- Ra2SrOsO6 in Fm-3m, (110) surface: ML-r²SCAN+rVV10 specific surface energy 1.10 J/m2
- SrCaCrSbO6 in R3, (10-11) surface: ML-r2SCAN specific surface energy 1.47 J/m2